Estimated by a model fitted to DFT

AlTaO4(010) (Pbcn) on top of Li2ZrF6(10-10) (P-31m) | ML-predicted r2SCAN+rVV10 | work per unit area to separate the interface into two free surfaces: 1.38 J m-2
NbB2(10-11) (P6/mmm) on top of ScSi(010) (Cmcm) | ML-predicted r2SCAN+rVV10 | work per unit area to separate the interface into two free surfaces: 2.21 J m-2